Predictions of a model fitted to DFT for real and hypothetical materials (not calculations).

- LiZn6Co8Pd (space group Im-3m): ML-DFT (r2SCAN) bulk elastic modulus 142 GPa
- a-(Te$_{0.52}$Si$_{0.4}$Sn$_{0.08}$)O$_2$: ML-r2SCAN+rVV10 (remark: a learned potential made the glass) Young's modulus (Y) 55 GPa
- rhombohedral RbScS$_2$ (space group R$\bar{3}$m, no. 166), (10$\bar{1}$4)-oriented surface, from the bulk band edges: ML-hybrid DFT (HSE06) E$_{vac}$ − E$_{VBM}$ 4.97 eV
- Pr3SbO7 (space group Cmcm), Pr migration by the vacancy mechanism, charge: 3, path: the easiest: ML-HSE06 on a learned potential's paths E$_{mig}$ 2.21 eV
- orthorhombic Rh$_2$Sb (space group Pnma, no. 62): ML-DFT (r2SCAN) rigidity modulus 50 GPa
- monoclinic K$_2$VS$_3$ (space group C2/m, no. 12): ML-r2SCAN+rVV10 average electron effective mass 4.2 m₀
- NiZn/3C-SiC(001) interface: ML-DFT (r2SCAN) interfacial energy γ 1.47 J/m2
- β-Ga$_{1.5}$Al$_{0.5}$O$_3$/β-Al$_{1.25}$In$_{0.5}$Ga$_{0.25}$O$_3$ heterojunction, pseudomorphic on β-Al$_{0.75}$In$_{0.5}$Ga$_{0.75}$O$_3$($\bar{2}$01): an ML model of a dielectric-dependent hybrid + spin-orbit coupling (remark: this method failed a lab check) E$_c$(β-Al$_{1.25}$In$_{0.5}$Ga$_{0.25}$O$_3$) - E$_c$(β-Al$_{0.5}$Ga$_{1.5}$O$_3$) 0.40 eV
- hexagonal Re (space group P6$_3$/mmc, no. 194), Ga at infinite dilution: ML-DFT (r2SCAN) solution enthalpy referenced to the pure solute element 0.36 eV
- Ga$_{0.125}$In$_{0.875}$As/GaSb$_{0.8125}$As$_{0.1875}$ heterojunction, pseudomorphic on In$_{0.375}$Al$_{0.625}$As(001): ML-HSE06 + spin-orbit coupling (remark: this method failed a lab check) E$_v$(In$_{0.875}$Ga$_{0.125}$As) - E$_v$(GaAs$_{0.1875}$Sb$_{0.8125}$) -0.59 eV
- NaIn(SeO4)2 (space group C2/m), O migration by the interstitial mechanism, charge: 1, path: the easiest: ML-r2SCAN on a learned potential's paths E$_{mig}$ 0.85 eV
- monoclinic SrN (space group C2/m, no. 12): ML-hybrid DFT (HSE06) optical dielectric constant 6.41
- rhombohedral Ba$_{12}$Ca$_4$SiTi$_{15}$O$_{48}$ (space group R3m, no. 160): ML-r2SCANh heat of formation -3.42 eV atom⁻¹
- rhombohedral NaBaAl$_3$N$_4$ (space group R3, no. 146), (10$\bar{1}$4)-oriented surface: ML-r2SCAN+rVV10 E$_{vac}$ − E$_{VBM}$ 2.55 eV
- orthorhombic ZnTa$_2$O$_6$ (space group Pbcn, no. 60), Ta$_\text{i}$, defect formation energy minimized over growth conditions: ML-r2SCAN with HSE06 band edges (remark: further charges may be stable) formation energy with the Fermi level at midgap -2.36 eV
- Fm-3m SrF2(111) on Amm2 BaTiO3(100), fit 2: ML-r2SCAN+rVV10 with HSE06 band edges E$_v$(SrF$_2$) - E$_v$(BaTiO$_3$) -2.68 eV
- GdAlCu (space group Imma), (011) surface: ML-DFT (r2SCAN) r²SCAN adsorption energy of CO -1.96 eV
- RbBiTe2 (space group R-3m): ML-DFT (r2SCAN) κ$_L$ (avg., isotopically pure, 300 K, r2SCAN-BTE) 1.12 W m-1 K-1
- CaAg2WS4 (space group P1): ML-r2SCAN and PBEsol+U static dielectric constant κ 14.2
- tetragonal Ta$_3$Fe$_5$Zn$_2$ (space group P4/mbm, no. 127): ML-DFT (r2SCAN) predicted bandgap energy 0.00 eV
- tetragonal FeZn$_2$ (space group I4/mmm, no. 139): ML-DFT (r2SCAN) Drude plasma energy ħΩ_p 6.88 eV
- Pd(001) bonded to W-terminated W$_2$B(001) (CuAl2 type): ML-r2SCAN+rVV10 (remark: this method failed a lab check) interfacial cleavage energy 5.57 J/m2
- rhombohedral ScIn$_3$S$_6$ (space group R3, no. 146): ML-DFT (r2SCAN) (remark: without LO-TO splitting) top zone-centre optical mode 341 cm⁻¹
- monoclinic NaHoF$_4$ (space group P2/c, no. 13): ML-DFT (r2SCAN) heat of formation -3.91 eV atom⁻¹